# Approximate values from a learned model

When orthorhombic Co₂Si (001) on orthorhombic TiSi (001) is calculated with ML-r2SCAN+rVV10 (remark: this method failed a lab check), the work per unit area to separate the interface into two free surfaces is 3.79 J/m².
We ran ML-HSE06 on the (10-11) surface of ScF3 (space group P63/mmc) (from the bulk band edges) and found that its valence band maximum below the vacuum level is 11.78 eV.
We ran ML-r2SCAN on the neutral copper vacancy (V_Cu) in CuGa₈Sc₂ (space group P4/mmm) (in the copper-rich limit) and found that its formation energy E_f is 0.40 eV.
When tetragonal FePd (001) on cubic GaP (100) is calculated with ML-r2SCAN+rVV10 (remark: this method failed a lab check), the work per unit area to separate the interface into two free surfaces is 3.13 J/m².
When RuSbSrTi₂ (space group P3̄m1) is calculated with ML-r2SCAN, the room-temperature resistivity is 67 μΩ-cm.
We ran ML-HSE06 on the HfLa₂O₅(130) surface (space group Cmcm) (from the bulk band edges) and found that its valence band maximum below the vacuum level is 5.87 eV.
We ran ML-r2SCAN on Au₆Ir₁₂Sc₁₂Si₅ (space group Cc) and found that its plasma energy ħω_p is 1.77 eV.
We ran ML-r2SCAN+rVV10 on P63/mmc V2GaC(0001) on Im-3m Mo(100) (remark: this method failed a lab check) and found that its work per unit area to separate the interface into two free surfaces is 5.02 J/m².